Surrogate-model predictions

orthorhombic SrNbO3 (010)/marcasite-type NiSb2 (110) junction by ML-r²SCAN+rVV10 -> ideal work of separation 1.81 J/m^2
β′-TaRu (101)/orthorhombic Hf3AlN (001) junction by ML-r²SCAN+rVV10 -> ideal work of separation 4.03 J/m^2
Ni (001)/anti-anatase-structured Mo2N (001) by ML-r²SCAN+rVV10 (remark: this method has passed no lab check, and failed one on pairs that react) -> ideal work of separation 4.01 J/m^2
fcc Pd (111)/orthorhombic Cu2SnTe3 (121) junction by ML-r²SCAN+rVV10 -> ideal work of separation 2.37 J/m^2
hexagonal Hf (10-10)/cubic HoTe (100) junction by ML-r²SCAN+rVV10 -> ideal work of separation 1.92 J/m^2
rhombohedral HgIn (11-20)/cubic ScPtSb (110) junction by ML-r²SCAN+rVV10 (remark: this method failed a lab check: work of separation) -> ideal work of separation 1.51 J/m^2
cubic NiMnSb (111)/trigonal Pd3P2S8 (0001) junction by ML-r²SCAN+rVV10 (remark: this method failed a lab check: work of separation) -> ideal work of separation 1.88 J/m^2
Ru (0001)/C40-structured TaSi2 (11−21) by ML-r²SCAN+rVV10 (remark: this method has passed no lab check, and failed one on pairs that react) -> ideal work of separation 5.17 J/m^2
orthorhombic HfSi2 (001)/cubic Ir3Ge7 (110) junction by ML-r²SCAN+rVV10 -> ideal work of separation 2.57 J/m^2
P4132 Nb3Al2C(110) on P63/m Nb3Se4(10-10) by ML-r²SCAN+rVV10 -> ideal work of separation 2.16 J/m^2
cubic HfRu (110)/TaN (10-10) [P-6m2] junction by ML-r²SCAN+rVV10 -> ideal work of separation 3.18 J/m^2
P63/mmc Pr(0001) on P3121 GaPO4(0001) by ML-r²SCAN+rVV10 (remark: this method failed a lab check: work of separation) -> ideal work of separation 2.93 J/m^2
hexagonal Pt2Ge (10-10)/cubic InP (110) junction by ML-r²SCAN+rVV10 (remark: this method failed a lab check: work of separation) -> ideal work of separation 1.86 J/m^2
tetragonal InBi (001)/rhombohedral CuGaO2 (01-12) junction by ML-r²SCAN+rVV10 (remark: this method failed a lab check: work of separation) -> ideal work of separation 0.49 J/m^2
hexagonal Ti (10-11)/L12 NbIr3 (110) junction by ML-r²SCAN+rVV10 -> ideal work of separation 6.3 J/m^2
tetragonal BaSe3 (100)/trigonal Li2CeP2 (10-11) junction by ML-r²SCAN+rVV10 -> ideal work of separation 0.8 J/m^2
Ba(110) on SrMoO4(001) (scheelite structure) by ML-r²SCAN+rVV10 (remark: this method failed a lab check: a work of adhesion's change between two substrates) -> ideal work of separation 0.76 J/m^2
cubic BaF2 (111)/trigonal CaMg2As2 (0001) junction by ML-r²SCAN+rVV10 -> ideal work of separation 1.2 J/m^2
hexagonal LaGa2 (0001)/cubic YPt3 (111) junction by ML-r²SCAN+rVV10 -> ideal work of separation 2.85 J/m^2
tetragonal Sr2TiO4 (110)/hexagonal SrAs (10-10) junction by ML-r²SCAN+rVV10 -> ideal work of separation 1.2 J/m^2
cubic PtAl (110)/orthorhombic V2C (010) junction by ML-r²SCAN+rVV10 -> ideal work of separation 3.73 J/m^2
orthorhombic YAlO3 (110)/rhombohedral CaCO3 (0001) junction by ML-r²SCAN+rVV10 -> ideal work of separation 1.75 J/m^2
cubic ScB12 (100)/α-ZnAl2S4 (100) junction by ML-r²SCAN+rVV10 (remark: this method failed a lab check: work of separation) -> ideal work of separation 1.22 J/m^2
hexagonal ZnS (0001)B/rhombohedral Ca2PI (0001) junction by ML-r²SCAN+rVV10 -> ideal work of separation 0.2 J/m^2
bcc Mo (111)/orthorhombic TlI (001) junction by ML-r²SCAN+rVV10 (remark: this method failed a lab check: work of separation) -> ideal work of separation 1.35 J/m^2
orthorhombic RbO (001)/tetragonal Cu2HgSiTe4 (001) junction by ML-r²SCAN+rVV10 -> ideal work of separation 0.3 J/m^2
Pnma BeAl2O4(100) on C2/c SrAl4O7(100) by ML-r²SCAN+rVV10 -> ideal work of separation 1.9 J/m^2
B2 ErMg (111)/CsCl-type HoHg (111) junction by ML-r²SCAN+rVV10 -> ideal work of separation 2.88 J/m^2
hexagonal NbB2 (10-11)/β-MoTe2 (001) junction by ML-r²SCAN+rVV10 -> ideal work of separation 0.65 J/m^2
hexagonal NbN (10-12)/hexagonal WC (10-10) junction by ML-r²SCAN+rVV10 -> ideal work of separation 4.77 J/m^2
fcc Ac (111)/orthorhombic LaYO3 (110) junction by ML-r²SCAN+rVV10 (remark: this method failed a lab check: work of separation) -> ideal work of separation 1.25 J/m^2
P-4m2 InGaSb2(112) [zincblende (110)] on P-3m1 PtS2(0001) by ML-r²SCAN+rVV10 -> ideal work of separation 0.24 J/m^2